{"formula": "TlAs52Bi", "sg": "No. 160", "xc": "ML-r²SCANh", "formation energy from the elements [eV/atom]": 0.0}
{"formula": "HfZrPt6", "sg": "C2/m", "xc": "ML-r²SCAN", "estimated VBM–CBM gap [eV]": 0.0}
{"formula": "K2LiAlAs2", "sg": "Ibam", "xc": "ML-HSE", "ion-clamped dielectric constant": 5.8}
{"formula": "BaInF5", "sg": "No. 26", "xc": "ML-r²SCAN", "formation energy from the elements [eV/atom]": -3.4}
{"formula": "BaGa2SiTe6", "sg": "P1", "case": "neutral Te vacancy, Te-rich", "xc": "ML-r²SCAN", "ΔEf [eV]": 1.4}
{"formula": "CdGaAsS", "sg": "No. 31", "case": "temperature: 300", "xc": "ML-r²SCAN+rVV10", "average lattice thermal conductivity κL at 300 K without isotope scattering (Boltzmann transport equation, r2SCAN) [W m-1 K-1]": 11}
{"formula": "Cd4TeSeS2", "sg": "I-4", "case": "temperature: 300", "xc": "ML-r²SCAN", "average lattice thermal conductivity κL at 300 K without isotope scattering (Boltzmann transport equation, r2SCAN) [W m-1 K-1]": 5}
{"formula": "ordered AlSb0.5P0.5", "sg": "No. 122", "case": "neutral aluminum monovacancy, Al-rich limit", "xc": "ML-r²SCAN+rVV10", "ΔEf [eV]": 4.1}
{"formula": "orthorhombic FeSe2 (010) on orthorhombic CoAsS (010)", "xc": "ML-r²SCAN+rVV10 with HSE06 band edges", "valence band offset ΔEv (positive if lower in CoAsS) [eV]": 0.4}
{"formula": "Ti2N", "sg": "R-3m", "xc": "ML-r²SCAN", "resistivity ρ at 300 K [μΩ cm]": 37}
{"formula": "(001) At5ZnTe2 surface", "sg": "No. 139", "xc": "ML-r²SCAN", "r²SCAN ΔE_ads(H) [eV]": 0.5}
{"formula": "(20-1) La8IrZn2 surface", "sg": "No. 12", "xc": "ML-r²SCAN", "electron work function [eV]": 2.8}
{"formula": "Np6H7AgO3", "sg": "P21", "xc": "ML-r²SCAN+rVV10", "incompressibility [GPa]": 81}
{"formula": "In0.8125Ga0.1875As0.6875P0.3125/Al0.5Ga0.5As0.5625Sb0.4375 heterojunction, strained to InP (001)", "xc": "ML-HSE06 + SOC", "remark": "this method failed a lab check", "conduction band offset ΔEc (positive if lower in In0.8125Ga0.1875As0.6875P0.3125) [eV]": 0.9}
{"formula": "AuW/amorphous ZrO2 stack", "xc": "ML-r²SCAN", "remark": "a learned potential made the glass", "W_sep (unrelaxed) [J m⁻²]": 1.1}
{"formula": "(311) Ta2Ni6Ge surface", "sg": "No. 225", "xc": "ML-r²SCAN", "surface energy per unit area [J m⁻²]": 2.0}
{"formula": "ScW2N5", "sg": "Cm", "case": "(010) surface", "xc": "ML-r²SCAN", "surface energy per unit area [J m⁻²]": 1.6}
{"formula": "C20H26Cl4F2N8P4", "sg": "No. 2", "xc": "ML-HSE", "estimated VBM–CBM gap [eV]": 4.7}
{"formula": "Ge0.03125Si0.96875/Si0.71875Ge0.1875Sn0.09375 heterojunction, strained to Si0.875Ge0.125 (001)", "xc": "ML-HSE06 + SOC", "remark": "this method failed a lab check", "conduction band offset ΔEc (positive if lower in Si0.96875Ge0.03125) [eV]": 0.1}
{"formula": "Cs9K3Ge3H2Se7S6", "sg": "P1", "xc": "ML-HSE", "ion-clamped dielectric constant": 3.5}
{"formula": "(105) ScZr2Zn surface", "sg": "No. 139", "xc": "ML-RPBE", "*OH adsorption energy ΔE from RPBE [eV]": -2.2}
{"formula": "monolayer GeSe on In(101)", "xc": "ML-r²SCAN+rVV10", "Wad (unrelaxed) [J m⁻²]": 0.5}
{"formula": "BaSr7Ga12O24Se2", "sg": "R3m", "case": "(11-20) surface", "xc": "ML-r²SCAN", "E_vac − E_VBM [eV]": 4.2}
{"formula": "ZnBi6TeO12", "sg": "I41md", "xc": "ML-r²SCAN+U", "rigidity modulus [GPa]": 28}
{"formula": "(010) TaV6Al surface", "sg": "No. 38", "xc": "ML-r²SCAN", "electron work function [eV]": 4.7}
{"formula": "Au3V on amorphous HfSiO4", "xc": "ML-r²SCAN", "remark": "a learned potential made the glass", "W_sep (unrelaxed) [J m⁻²]": 0.5}
{"formula": "Ba6In5Ga5", "sg": "P21/c", "xc": "ML-r²SCAN", "resistivity ρ at 300 K [μΩ cm]": 206}
{"formula": "PdGa5 contact on GaAs (110)", "xc": "ML-r²SCAN", "interfacial energy [J m⁻²]": 0.6}
{"formula": "La2OSeF2", "sg": "No. 166", "case": "magnesium incorporated on the lanthanum sublattice, growth conditions giving the lowest defect formation energy", "xc": "ML-r²SCAN with HSE06 band edges", "remark": "further charges may be stable", "formation energy with the Fermi level at midgap [eV]": 1.3}
{"formula": "non-crystalline tantalum boron titanium oxide (Ta0.39B0.33Ti0.28O2.03)", "xc": "ML-r²SCAN", "remark": "a learned potential made the glass", "static relative permittivity εr": 15}
{"formula": "Ba2CrNbO6", "sg": "No. 225", "xc": "ML-r²SCAN+U and HSE06", "ion-clamped dielectric constant": 4.9}
{"formula": "hexagonal Ti (0001) on top of trigonal HfS2 (0001)", "xc": "ML-r²SCAN+rVV10 with HSE06 band edges", "remark": "this method failed a lab check", "n-type Schottky barrier [eV]": 0.2}